Approximate values from a learned model for real and hypothetical materials:

With ML-DFT-r2SCAN, we obtain for PdZn2Cu9 (P6_3/mmc) a plasma frequency of 6.86 eV.